Machine-learning estimates, not calculations

m-HfO2, nearest-neighbor pair of Ta substituting for Hf and Na on the Hf site by surrogate HSE06 (remark: shallow levels aren't counted) -> -2/-3 level relative to the VBM 5.26 eV
3C-SiC [F-43m], Al on C's site next to interstitial H by ML-predicted HSE06 -> complex binding energy for total charge 0 1.56 eV
ZnS, Ga_i [-1], zinc-blende by ML-predicted HSE06 -> migration barrier 1.01 eV
baddeleyite (ZrO2), Fe_i interstitial beside a Fe_Zr substitution by surrogate HSE06 -> binding energy associated with Fe_Zr(+1) + Fe_i(+3) → Fe_Zr–Fe_i(+4) -0.17 eV
α-Al2O3, Ca at an Al site paired with Sn at an Al site by ML-estimated HSE06 (remark: shallow levels aren't counted) -> 0/-2 transition level relative to the CBM (downward) 1.9 eV
Hf0.5Zr0.5O2 in hafnia's polar orthorhombic form, with Hf and Zr in alternate (001) planes, Cu on Hf's site next to N on O's site by ML-HSE06 (remark: shallow levels aren't counted) -> -2/-3 thermodynamic level (from VBM) 2.79 eV
diamond, nearest-neighbour pair of Ge substituting for C and Ba on the C sublattice by ML-estimated HSE06 -> neutral-state association energy 1.91 eV
wurtzite GaN, Te-on-N substitution and the V_Ga defect on neighbouring sites by ML-estimated HSE06 -> pair binding energy at total charge +1 4.14 eV
c-Si, one Mn atom in an interstitial position and the Pd-on-Si substitution on neighbouring sites by surrogate HSE06 (remark: shallow levels aren't counted) -> transition level above valence band (+2/+1) 0.04 eV
α-quartz SiO2, vacancy left by a missing Si atom as a nearest neighbour of the Sr_Si substitutional defect by ML-HSE06 -> charge-conserving binding energy for Sr_Si(-2) + v_Si(-1) → Sr_Si–v_Si(-3) 2.51 eV
β-Ga2O3, Fe on Ga's site next to interstitial Be by ML-estimated HSE06 -> neutral binding energy 1.52 eV
zinc-blende InP, Te on P's site next to interstitial Ni by surrogate HSE06 (remark: shallow levels aren't counted) -> +2/+1 charge-state transition energy above the VBM 0.01 eV
wurtzite AlN, complex of chlorine substituting for nitrogen and substitutional silicon on the aluminum sublattice by ML-estimated HSE06 -> neutral binding energy 1.54 eV
crystalline InGaZnO4, with Ga and Zn ordered in rows, W_Ga-W_In pair by estimated HSE06 (remark: shallow levels aren't counted) -> ε(+6/+4) referenced to the valence band edge 1.47 eV